# Learned estimates of DFT results for materials that may not exist (not first-principles results)

Within ML-DFT-PBEsol, Sr2CuNiIr in P63/m is found to have a predicted energy band gap of 0.00 eV.